# Predictions of a model fitted to DFT for materials that may not exist (not first-principles results)

With ML-r²SCAN+rVV10 with HSE06 band edges, we obtain for ruthenium(0001) in contact with hafnium silicate (100) a φBn of 2.89 eV.

With ML-r²SCAN and r²SCAN+rVV10, we obtain for Cu₂BeSnTe₄ (space group I4̄, #82) an ε(0) of 14.5.

Calculations on InBiIrO₅ (space group C2/c, #15) (T = 300 K) with ML-r²SCAN yield a κL (isotopically pure) of 4.3 W m⁻¹ K⁻¹.

Calculations on amorphous Sr53Si36Al11 oxynitride with 50% N with ML-r²SCAN (remark: a learned potential made the glass) yield a static dielectric constant of 12.4.

Calculations on the (010) facet of KHg₂AlTe₄ (space group Pc, #7) with ML-r²SCAN yield a γ_surf of 0.13 J/m².

Calculations on ZnFe(AsO₄)₂ (space group P2₁/m, #11) with ML-r²SCAN+U (remark: without LO-TO splitting) yield a highest Γ-point phonon frequency of 912 cm-1.

Calculations on a RbErO₂(101̄4)/rhombohedral indium monoselenide (0001) junction with ML-r²SCAN+rVV10 with HSE06 band edges (remark: 4f levels left out) yield a valence-band edge of the film above that of the substrate of 0.38 eV.

Calculations on the (310) facet of Pu₂Pt₂Sn (space group P4/mbm, #127) with ML-r²SCAN yield a γ_surf of 1.13 J/m².